{"formula": "Ru-doped Ta at 600 K", "xc": "ML-r2SCAN", "segregation free energy at grain boundaries (ΔF_seg) [eV]": -0.44}
{"formula": "S-doped Pd at 400 K", "xc": "ML-r2SCAN", "segregation free energy at grain boundaries (ΔF_seg) [eV]": -1.16}
{"formula": "I in Mo at 400 K", "xc": "ML-r2SCAN", "segregation free energy at grain boundaries (ΔF_seg) [eV]": -1.78}
{"formula": "Mn-doped Co at 550 K", "xc": "ML-r2SCAN", "segregation free energy at grain boundaries (ΔF_seg) [eV]": -0.25}
{"formula": "Cu in Rh at 450 K", "xc": "ML-r2SCAN", "segregation free energy at grain boundaries (ΔF_seg) [eV]": -0.23}
{"formula": "Sn-doped hcp-Co at 400 K", "xc": "ML-r2SCAN", "segregation free energy at grain boundaries (ΔF_seg) [eV]": -0.58}
{"formula": "F-doped Ni at 450 K", "xc": "ML-r2SCAN", "segregation free energy at grain boundaries (ΔF_seg) [eV]": -1.48}
{"formula": "Tc-doped Ni at 600 K", "xc": "ML-r2SCAN", "segregation free energy at grain boundaries (ΔF_seg) [eV]": -0.22}
{"formula": "La-doped Pt at 600 K", "xc": "ML-r2SCAN", "segregation free energy at grain boundaries (ΔF_seg) [eV]": -1.40}
{"formula": "Ba in Pt at 550 K", "xc": "ML-r2SCAN", "segregation free energy at grain boundaries (ΔF_seg) [eV]": -1.98}
{"formula": "Fe in Pt at 800 K", "xc": "ML-r2SCAN", "segregation free energy at grain boundaries (ΔF_seg) [eV]": 0.09}
{"formula": "La in W at 400 K", "xc": "ML-r2SCAN", "segregation free energy at grain boundaries (ΔF_seg) [eV]": -2.63}